Rough figures, taken from calculations and perturbed at random.

Here the (0/2−) level's depth below the conduction band minimum for a nearest-neighbor V$_\text{Si}$–V$_\text{Si}$ pair in zinc-blende SiC (remark: v_Si–v_Si(0) can rearrange into a lower defect; v_Si–v_Si(-2) can rearrange into a lower defect) is given by approximate HSE06 hybrid DFT as about 0.35 eV.
The (0/−) level's depth below the conduction band minimum for Zn on Si's site next to interstitial F in diamond cubic Si (Fd-3m), according to approximate HSE06 hybrid DFT, is about 1.20 eV.
As for a F$_\text{O}$ center in HfZrO$_4$ (No. 7, ordered arrangement of the alloy atoms), the (+/0) level's depth below the conduction band minimum with approximate HSE06 hybrid DFT comes out at about 0.42 eV.
The approximate HSE06 hybrid DFT functional places the (2−/3−) level's depth below the conduction band minimum for a nearest-neighbor Si$_\text{Ge}$–V$_\text{Ge}$ pair in diamond-cubic Ge (No. 227) at 0.51 eV.
With exchange and correlation described by approximate HSE06 hybrid DFT, the (+/0) level's depth below the conduction band minimum for a nearest-neighbor Zn$_\text{Al}$–Zn$_\text{Al}$ pair in w-AlN is 5.1 eV.
For the (+/−) level's depth below the conduction band minimum for a vacancy of Cd next to interstitial H in zinc-blende CdTe (F-43m), the approximate HSE06 hybrid DFT value is 1.2 eV.
Q: What is the approximate HSE06 hybrid DFT (−/2−) level's depth below the conduction band minimum for a nearest-neighbor C$_\text{As}$–V$_\text{B}$ pair in cubic BAs? A: 0.72 eV.
We consider a Li$_\text{Ga}$ center in hexagonal GaN, for which the approximate HSE06 hybrid DFT (0/−) level's depth below the conduction band minimum is 2.56 eV.
Note on a nearest-neighbor O$_\text{N}$–V$_\text{Ga}$ pair in wurtzite GaN: (−/2−) level's depth below the conduction band minimum with approximate HSE06 hybrid DFT is 1.4 eV.
With exchange and correlation described by approximate HSE06 hybrid DFT, the (0/−) level's depth below the conduction band minimum for a V$_\text{N}$ center in h-BN (No. 194) is 1.9 eV.
Modelling a F$_\text{O}$ center in zircon-type ZrSiO$_4$ (remark: the host may rearrange around F_O(-1)) with approximate HSE06 hybrid DFT, one finds that the (+/−) level's depth below the conduction band minimum is 1.22 eV.
We report the approximate HSE06 hybrid DFT (+/−) level's depth below the conduction band minimum for a Sc$_\text{Ce}$ center in cubic CeO$_2$ (remark: the host may rearrange around Sc_Ce(+1)) as 2.35 eV.
The approximate HSE06 hybrid DFT data give the (0/−) level's depth below the conduction band minimum for Li on Al's site next to Zn on Al's site in wurtzite AlN (P63mc) as 5.0 eV.
What does approximate HSE06 hybrid DFT give for the (0/2−) level's depth below the conduction band minimum of Al on Si's site next to interstitial Cu in α-quartz SiO2 (P3221) (remark: the host may rearrange around Al_Si–Cu_i(-2))? about 0.48 eV.
Approximate HSE06 hybrid DFT (2+/+) level's depth below the conduction band minimum for Si on Hf's site next to Ti on Hf's site in HfSiO4 (I41/amd) (remark: the host may rearrange around Si_Hf–Ti_Hf(+2)): about 6.5 eV.
For reference, the approximate HSE06 hybrid DFT (4+/0) level's depth below the conduction band minimum for a nearest-neighbor B$_\text{C}$–Ga$_\text{Si}$ pair in 4H-SiC (No. 186) (remark: B_C–Ga_Si(+4) can rearrange into a lower defect; B_C–Ga_Si(+4) may not be converged; at or just beyond a band edge in HSE06) is about 2.62 eV.
Going by approximate HSE06 hybrid DFT, the (0/2−) level's depth below the conduction band minimum for a nearest-neighbor Ti$_\text{Hf}$–O$_\text{i}$ pair in m-HfO$_2$ should be about 3.12 eV.
